Learned estimates of DFT results for materials that may not exist:

[ML-r²SCAN] orthorhombic ScCoPd [Pmma]: elastic modulus c11 = 204 GPa